crystal, symmetry, method, "minimum principal-axis bare plasma energy ħω_p,min [eV]"
Ir3WC4, "I4/mmm, #139", ML-r2SCAN meta-GGA, 4.54
Ca3AgGa2, "P4/mmm, #123", ML-r2SCAN meta-GGA, 5.18
In8PtAg3, "P4/mmm, #123", ML-r2SCAN meta-GGA, 6.49
Sr2Ni5Ru5, "Pmmm, #47", ML-r2SCAN meta-GGA, 2.87
La2Mn12Si7, "P-6, #174", ML-r2SCAN meta-GGA, 1.18
DyYSi, "Pnma, #62", ML-r2SCAN meta-GGA, 1.53
Cu6Au8Re, R-3, ML-r2SCAN meta-GGA, 4.32
Ca5Ga2Al3Zn, "P-6m2, #187", ML-r2SCAN meta-GGA, 2.25
Y3Pd2ZrCu3, P-62m, ML-r2SCAN meta-GGA, 2.65
ScRu3B4, "P63/m, #176", ML-r2SCAN meta-GGA, 1.79
WIr2Rh4, "C2/m, #12", ML-r2SCAN meta-GGA, 4.47
Sc2HfNi3, "Cmmm, #65", ML-r2SCAN meta-GGA, 4.93
Cu2IrGa, "P4/mmm, #123", ML-r2SCAN meta-GGA, 4.43
BiAuTe2, "R3m, #160", ML-r2SCAN meta-GGA, 1.40
Sc5Rh6Zn, "Immm, #71", ML-r2SCAN meta-GGA, 3.93
AgAuIn4, "Pc, #7", ML-r2SCAN meta-GGA, 6.35
Mn8Cu2Ni, "C2/m, #12", ML-r2SCAN meta-GGA, 2.05
Mg5Sn2, "Ibam, #72", ML-r2SCAN meta-GGA, 4.29
Ba2PbBi2, "Immm, #71", ML-r2SCAN meta-GGA, 1.27
Ti4ZnGa, C2/m, ML-r2SCAN meta-GGA, 2.33
DyGa4GeTe2Rh5, P4/mbm, ML-r2SCAN meta-GGA, 2.24
Sc3MoGe7, Cmcm, ML-r2SCAN meta-GGA, 2.25
Hf2ZrAs, Cmcm, ML-r2SCAN meta-GGA, 2.23
ordered HfAl1.5In1.5, "I4/mmm, #139", ML-r2SCAN meta-GGA, 4.41